Estimated by a model fitted to DFT

crystal & theory & remark & ideal work of separation [J m-2] \\
\hline
Pnma Ni2Ge(001) on R-3c NaNO3(10-14) & ML-r²SCAN+rVV10 & this method failed a lab check: work of separation & 0.83 \\
WC(11$\bar{2}$0) deposited on CuAl$_2$(110) & ML-r²SCAN+rVV10 & - & 3.63 \\
LaRu$_2$(111) deposited on Co$_2$FeGa(100) & ML-r²SCAN+rVV10 & - & 3.17 \\
FeAl$_6$(111) deposited on Yb(111) & ML-r²SCAN+rVV10 & - & 2.1 \\
Fm-3m BaS(100) on P-3m1 La2O2Se(01-11) & ML-r²SCAN+rVV10 & - & 0.5 \\
Ce(001) on Sn-ended Ti2SnC(0001) (211 MAX structure) & ML-r²SCAN+rVV10 & this method has passed no lab check, and failed one on pairs that react & 2.81 \\
Pm-3m BaSnO3(110) on R-3m SrZrN2(10-14) & ML-r²SCAN+rVV10 & - & 1.46 \\
Zr$_2$Se(100) deposited on TaB(010) & ML-r²SCAN+rVV10 & - & 3.19 \\
Be(0001) deposited on SrNiF$_6$(11$\bar{2}$0) & ML-r²SCAN+rVV10 & this method failed a lab check: work of separation & 2.5 \\
P63/mmc PtSn(10-10) on I4/mcm Cr5B3(001) & ML-r²SCAN+rVV10 & - & 3.2 \\
B$_{13}$C$_2$(01$\bar{1}$2) deposited on Pd$_7$Se$_2$(10$\bar{1}$) & ML-r²SCAN+rVV10 & - & 3.75 \\
ZrSiSe(001) deposited on A15 W(111) & ML-r²SCAN+rVV10 & - & 2.01 \\
V$_3$S(110) deposited on TbTe(100) & ML-r²SCAN+rVV10 & - & 1.6 \\
TiAl$_3$(112) deposited on Hf$_5$Si$_3$(10$\bar{1}$0) & ML-r²SCAN+rVV10 & - & 3.58 \\
CrSb(10$\bar{1}$0) deposited on NdScO$_3$(100) & ML-r²SCAN+rVV10 & this method failed a lab check: work of separation & 1.36 \\
Zn(0001) coating on Ti-terminated Ti$_2$SC(0001) & ML-r²SCAN+rVV10 & this method has passed no lab check, and failed one on pairs that react & 3.33 \\